crystal	functional	electron barrier height [eV]
Hf-ended SrHfO3(101)/Sb(0001) interface	ML-r2SCAN+rVV10 with HSE06 band edges	3.44
W(110) on LaGaO3(120) (orthorhombic perovskite structure)	ML-r2SCAN+rVV10 with HSE06 band edges	1.99
LaScO3(010)/Ca(111) interface	ML-r2SCAN+rVV10 with HSE06 band edges	1.59
Nb2O5(110)/Tl(0001) interface	ML-r2SCAN+rVV10 with HSE06 band edges	0.93
LaOBr(001)/NiAl(110) interface	ML-r2SCAN+rVV10 with HSE06 band edges	2.15
MgWO4(−111)/Ir(111) interface	ML-r2SCAN+rVV10 with HSE06 band edges	1.30
RuAl(110) on Ta2O5(110) (B-type pentoxide structure)	ML-r2SCAN+rVV10 with HSE06 band edges	1.63
Bi(0001) on La2O3(0001) (A-type sesquioxide structure)	ML-r2SCAN+rVV10 with HSE06 band edges	2.83
TeO2(100)/V(110) interface	ML-r2SCAN+rVV10 with HSE06 band edges	1.65
α-silicon nitride-type Si3N4(0001)/Cd(0001) interface	ML-r2SCAN+rVV10 with HSE06 band edges	3.86
SnO2(101)/Ta(110) interface	ML-r2SCAN+rVV10 with HSE06 band edges	-0.31
BaO(110)/Sr(001) interface	ML-r2SCAN+rVV10 with HSE06 band edges	-0.15
B2O3(01−11)/Pt(111) interface	ML-r2SCAN+rVV10 with HSE06 band edges	4.28
Sb2O3(100)/Pt(111) interface	ML-r2SCAN+rVV10 with HSE06 band edges	1.67
Ca-ended CaZrO3(010)/Rh(111) interface	ML-r2SCAN+rVV10 with HSE06 band edges	2.37
diamond-type C(111)/Rh(001) interface	ML-r2SCAN+rVV10 with HSE06 band edges	4.04